At the ML-HSE06 with spin–orbit coupling level, the In0.75Al0.25As/AlAs0.125Sb0.875 heterojunction (substrate: ZnTe(001)) (remark: this method failed a lab check) shows a valence-band edge of In0.75Al0.25As above that of AlAs0.125Sb0.875 of -0.27 eV.
At the ML-r2SCAN+U and HSE06 level, Mg4TaMn2Nb3O16 (P2_1/c) shows a static k value of 25.7.